{"compound": "Li8Fe2Se3O3", "space_group": "P-1", "system": "at 300 K", "method": "ML-r²SCAN+U", "isotopically pure lattice thermal conductivity [W/(m K)]": 2.09}
{"compound": "MgGa₂HfN₄", "space_group": "I4̄2m", "system": "temp. 300 K", "method": "ML-DFT-r2SCAN", "isotopically pure lattice thermal conductivity [W/(m K)]": 61}
{"compound": "Mg2NbGa4RuO12", "space_group": "C2/c", "system": "at 300 K", "method": "ML-r²SCAN+U", "isotopically pure lattice thermal conductivity [W/(m K)]": 11.1}
{"compound": "RhPTe", "space_group": "P213", "system": "temperature: 300", "method": "ML-r²SCAN+rVV10", "mean lattice thermal conductivity with one isotope of each element at 300 K by the Boltzmann equation in r2SCAN [W/(m K)]": 32}
{"compound": "Lu₄Zr₃O₁₂", "space_group": "P1̄", "method": "ML-DFT-r2SCAN", "mean lattice thermal conductivity with one isotope of each element at 300 K by the Boltzmann equation in r2SCAN [W/(m K)]": 4.7}
{"compound": "C₁₃H₁₆O₄S₂", "space_group": "P2₁", "system": "temp. 300 K", "method": "ML-DFT-r2SCAN", "isotopically pure lattice thermal conductivity [W/(m K)]": 1.16}
{"compound": "SrCaSi", "space_group": "Cm", "system": "at 300 K", "method": "ML-r²SCAN+rVV10", "isotopically pure lattice thermal conductivity [W/(m K)]": 1.98}
{"compound": "AgCd₂AlS₄", "space_group": "I4̄2m", "method": "ML-DFT-r2SCAN", "mean lattice thermal conductivity with one isotope of each element at 300 K by the Boltzmann equation in r2SCAN [W/(m K)]": 2.21}
{"compound": "SrSiRuO₅", "space_group": "C2/c", "system": "temp. 300 K", "method": "ML-DFT-r2SCAN", "isotopically pure lattice thermal conductivity [W/(m K)]": 5.8}
{"compound": "CaAl2PtO6", "space_group": "Cc", "system": "at 300 K", "method": "ML-DFT-r2SCAN", "isotopically pure lattice thermal conductivity [W/(m K)]": 11.0}
{"compound": "MgInTeS", "space_group": "I2₁2₁2₁", "method": "ML-DFT-r2SCAN", "mean lattice thermal conductivity with one isotope of each element at 300 K by the Boltzmann equation in r2SCAN [W/(m K)]": 2.43}
{"compound": "YBi₂ScO₆", "space_group": "P1̄", "system": "temp. 300 K", "method": "ML-DFT-r2SCAN", "isotopically pure lattice thermal conductivity [W/(m K)]": 2.04}
{"compound": "AgAsSe₃", "space_group": "Pna2₁", "method": "ML-DFT-r2SCAN", "mean lattice thermal conductivity with one isotope of each element at 300 K by the Boltzmann equation in r2SCAN [W/(m K)]": 0.38}
{"compound": "CoAl5Se3O18", "space_group": "C2/m", "system": "temperature: 300", "method": "ML-DFT-r2SCAN", "mean lattice thermal conductivity with one isotope of each element at 300 K by the Boltzmann equation in r2SCAN [W/(m K)]": 30.2}
{"compound": "Ba₄Li₂Ca₂Cd₃Cl₂₀", "space_group": "P6̄2m", "system": "temp. 300 K", "method": "ML-r²SCAN+rVV10", "isotopically pure lattice thermal conductivity [W/(m K)]": 0.68}
{"compound": "Zn₂HfO₄", "space_group": "Pbca", "method": "ML-DFT-r2SCAN", "mean lattice thermal conductivity with one isotope of each element at 300 K by the Boltzmann equation in r2SCAN [W/(m K)]": 3.8}
{"compound": "SiAs₂Se₅", "space_group": "P1̄", "method": "ML-DFT-r2SCAN", "mean lattice thermal conductivity with one isotope of each element at 300 K by the Boltzmann equation in r2SCAN [W/(m K)]": 0.88}
{"compound": "Zr₂Si₃Se₆S₄", "space_group": "P2₁/c", "system": "temp. 300 K", "method": "ML-r²SCAN+rVV10", "isotopically pure lattice thermal conductivity [W/(m K)]": 2.32}
{"compound": "MgBa₃S₄", "space_group": "P4̄3m", "method": "ML-r²SCAN+rVV10", "mean lattice thermal conductivity with one isotope of each element at 300 K by the Boltzmann equation in r2SCAN [W/(m K)]": 2.99}
{"compound": "Zn₂MnNbO₆", "space_group": "P1", "system": "temp. 300 K", "method": "ML-r²SCAN+U", "isotopically pure lattice thermal conductivity [W/(m K)]": 3.9}
{"compound": "Ti₃Pt₄Cu₂Sb₂", "space_group": "I4̄2m", "system": "temp. 300 K", "method": "ML-DFT-r2SCAN", "isotopically pure lattice thermal conductivity [W/(m K)]": 8.3}
{"compound": "Bi₂CdMnO₆", "space_group": "C2/c", "system": "temp. 300 K", "method": "ML-r²SCAN+U", "isotopically pure lattice thermal conductivity [W/(m K)]": 1.92}
{"compound": "Sr₂SnPdRu₂O₁₂", "space_group": "I4₁/amd", "system": "temp. 300 K", "method": "ML-DFT-r2SCAN", "isotopically pure lattice thermal conductivity [W/(m K)]": 2.77}
{"compound": "Ca₃Sc₂N₄", "space_group": "Pnna", "system": "temp. 300 K", "method": "ML-DFT-r2SCAN", "isotopically pure lattice thermal conductivity [W/(m K)]": 4.0}
{"compound": "CsCdSbS₃", "space_group": "Cm", "method": "ML-DFT-r2SCAN", "mean lattice thermal conductivity with one isotope of each element at 300 K by the Boltzmann equation in r2SCAN [W/(m K)]": 0.59}
{"compound": "LiRhGeO₄", "space_group": "Cmcm", "system": "temp. 300 K", "method": "ML-r²SCAN+U", "isotopically pure lattice thermal conductivity [W/(m K)]": 23.8}
{"compound": "TlSbO₂", "space_group": "C2/c", "system": "temp. 300 K", "method": "ML-r²SCAN+rVV10", "isotopically pure lattice thermal conductivity [W/(m K)]": 1.97}
{"compound": "Ag₂CdGeSeS₃", "space_group": "Cm", "method": "ML-r²SCAN+rVV10", "mean lattice thermal conductivity with one isotope of each element at 300 K by the Boltzmann equation in r2SCAN [W/(m K)]": 0.54}
{"compound": "La₂BiTh₂O₃NTe", "space_group": "Pm", "system": "temperature: 300", "method": "ML-DFT-r2SCAN", "mean lattice thermal conductivity with one isotope of each element at 300 K by the Boltzmann equation in r2SCAN [W/(m K)]": 5.5}
{"compound": "Ca₃TbAlTi₃O₁₂", "space_group": "Pc", "system": "temperature: 300", "method": "ML-DFT-r2SCAN", "mean lattice thermal conductivity with one isotope of each element at 300 K by the Boltzmann equation in r2SCAN [W/(m K)]": 2.97}
{"compound": "Li₃CuO₂F₂", "space_group": "C2/m", "method": "ML-DFT-r2SCAN", "mean lattice thermal conductivity with one isotope of each element at 300 K by the Boltzmann equation in r2SCAN [W/(m K)]": 6.0}
{"compound": "Cd₃MgS₄", "space_group": "I4̄2m", "method": "ML-r²SCAN+rVV10", "mean lattice thermal conductivity with one isotope of each element at 300 K by the Boltzmann equation in r2SCAN [W/(m K)]": 7.3}